Estimates for ideal, clean interfaces

an I4/mcm RbN$_{3}$ (001)/Fm$\bar{3}$m Li$_{2}$Se (110) junction was studied in estimated r2SCAN+rVV10, where its work of separation equals 0.64 J/m².

a Fm$\bar{3}$m KBr (110)/Fm$\bar{3}$m Rb$_{2}$S (110) junction was studied in estimated r2SCAN+rVV10, where its work of separation equals 0.35 J/m².